Keep in mind that the ML-estimated ionization energy of ErAl2P3 is 5.15 electron-volts.